Formula  Symmetry  Method  Result
1L-arsenene in contact with Pd (111)  -  ML-r2SCAN+rVV10  unrelaxed separation energy per unit area 2.00 J m-2
YCsFrB7H24  P21/c  ML-DFT-HSE06  predicted E_gap 6.92 eV